Estimates for ideal, clean interfaces

| Crystal | Method | Remark | Result |
|---|---|---|---|
| P-6m2 NbN(10-10) on P63/mmc WB2(0001) | estimated r2SCAN+rVV10 | - | interface separation energy 4.49 J/m2 |
| P-3m1 Zr5Te6(11-20)/F-43m InP(110) stack | estimated r2SCAN+rVV10 | this method failed a lab check: work of separation | interface separation energy 1.06 J/m2 |
| Fm-3m MgS(100)/Fm-3m KBr(110) stack | estimated r2SCAN+rVV10 | - | interface separation energy 0.26 J/m2 |
| Fe(110)/Al-terminated AlB2(0001) interface | estimated r2SCAN+rVV10 | this method has passed no lab check, and failed one on pairs that react | work of interfacial separation per unit area 4.39 J/m2 |
| Pm-3m RuAl(110) on I-42d AgAlSe2(101) | estimated r2SCAN+rVV10 | this method failed a lab check: work of separation | interface separation energy 1.65 J/m2 |
| C2/c Li3TaO4(001)/I4/mmm SnF4(001) stack | estimated r2SCAN+rVV10 | - | interface separation energy 0.41 J/m2 |
| Fm-3m PtIn2(110) on Cmcm TiSi2(010) | estimated r2SCAN+rVV10 | - | interface separation energy 2.48 J/m2 |
| Fd-3m YIr2(111)/P63/mmc BN(0001) stack | estimated r2SCAN+rVV10 | this method failed a lab check: work of separation | interface separation energy 0.91 J/m2 |
| R-3m NaHF2(01-12)/R-3m RbLaS2(10-11) stack | estimated r2SCAN+rVV10 | - | interface separation energy 0.37 J/m2 |
| R-3m SrSn2As2(0001)/Pm-3m Ni3Ge(111) stack | estimated r2SCAN+rVV10 | - | interface separation energy 1.49 J/m2 |
| I4/mcm Ba3SiO5(112)/Cmcm Ta3N5(001) stack | estimated r2SCAN+rVV10 | - | interface separation energy 1.34 J/m2 |
| I4/mcm Ir3Si(110)/Fm-3m Pd(111) stack | estimated r2SCAN+rVV10 | - | interface separation energy 4.47 J/m2 |
| R-3m PdCoO2(01-12)/F-43m InSb(110) stack | estimated r2SCAN+rVV10 | this method failed a lab check: work of separation | interface separation energy 0.95 J/m2 |
| Pnma ZrPtGe(001) on I4/mcm Ni2B(101) | estimated r2SCAN+rVV10 | - | interface separation energy 3.75 J/m2 |
| Ni(111) on LaAlO3(10−14) (rhombohedral perovskite structure) | estimated r2SCAN+rVV10 | this method failed a lab check: a work of adhesion's change between two substrates | work of interfacial separation per unit area 1.48 J/m2 |
| Pm-3m AuZn(110)/Cmcm YGe(001) stack | estimated r2SCAN+rVV10 | - | interface separation energy 2.06 J/m2 |
| Pm-3m CuAu3(110)/Fm-3m HfN(100) stack | estimated r2SCAN+rVV10 | - | interface separation energy 2.41 J/m2 |
| I4/mcm CoSn2(110) on Fddd TiGe2(111) | estimated r2SCAN+rVV10 | - | interface separation energy 1.82 J/m2 |
| Fm-3m NbC(100)/P-421m BaSe3(001) stack | estimated r2SCAN+rVV10 | this method failed a lab check: work of separation | interface separation energy 1.02 J/m2 |
| P63/mmc Hf2S(10-10)/P63/mmc Ta2AlC(0001) stack | estimated r2SCAN+rVV10 | - | interface separation energy 3.61 J/m2 |
| Fd-3m YNi2(111) on Pmmn Ag3Sn(100) | estimated r2SCAN+rVV10 | - | interface separation energy 2.53 J/m2 |
| P4/mbm Hf3Ge2(100) on Pm-3m TmIn3(100) | estimated r2SCAN+rVV10 | - | interface separation energy 2.54 J/m2 |
| P6222 TaGe2(10-10)/R-3m KLuS2(10-14) stack | estimated r2SCAN+rVV10 | this method failed a lab check: work of separation | interface separation energy 0.95 J/m2 |
| P63/mmc Ti2InN(10-10)/I4/mmm HfH2(112) stack | estimated r2SCAN+rVV10 | - | interface separation energy 1.23 J/m2 |